# Surrogate-model predictions for real and hypothetical materials (not calculations)

At the ML-r2SCAN+U and HSE06 level, AgMnPdO4 (space group Imma) shows an electronic contribution to the dielectric constant of 7.78.

According to ML-r2SCAN with HSE06 band edges, Va<sub>Li</sub> in Cs<sub>2</sub>LiInSb<sub>2</sub> (space group Ibam) (in the growth environment that most promotes this defect) (remark: further charges may be stable) has a defect formation energy E^f for a mid-gap Fermi level of 0.26 eV.

According to an ML model of the study of adsorption in HSE06 (starting from r2SCAN's structures), a (112)-oriented Mn<sub>3</sub>Ta<sub>2</sub>O<sub>8</sub> surface (space group Cmce) has an E<sub>ad</sub> of H using HSE06 of 0.37 eV.

At the ML-r2SCAN+rVV10 level, melt-quenched amorphous Ta-Al-B-O-N (cation ratio Ta:Al:B = 60:24:16, N/(N+O) = 0.33) (remark: a learned potential made the glass) shows a formation energy per atom of -2.35 eV atom⁻¹.

According to ML-DFT-r2SCAN, Ga<sub>4</sub>Si<sub>2</sub>O<sub>8</sub>(OBr)F<sub>3</sub> (space group Pc) has an estimated bandgap of 2.44 eV.

At the ML-r2SCAN+rVV10 level, melt-quenched amorphous SiLiO<sub>x</sub> (Si:Li = 88:12) (remark: a learned potential made the glass) shows a Young's modulus E of 68 GPa.

At the ML-r2SCAN+rVV10 level, C<sub>13</sub>H<sub>10</sub>Br<sub>2</sub>N<sub>2</sub>O (space group C2/c) shows a hole effective mass m<sub>h</sub>* of 6.9 m0.

According to ML-DFT-r2SCAN, melt-quenched amorphous Si<sub>0.57</sub>Al<sub>0.37</sub>Y<sub>0.06</sub>O<sub>x</sub> (remark: a learned potential made the glass) has a formation energy per atom of -3.03 eV atom⁻¹.